| formula | space group | system | functional | remark | result |
|---|---|---|---|---|---|
| SiAs | C2/m | Ge on As's site | ML-r²SCAN+rVV10 with HSE06 band edges | further charges may be stable | acceptor level (0/−) above E$_v$ 0.2 eV |
| Ta$_5$Nb$_2$C$_6$ | R-3m, no. 166 | - | ML-r2SCAN | - | bulk resistivity at room temperature 27 micro-ohm cm |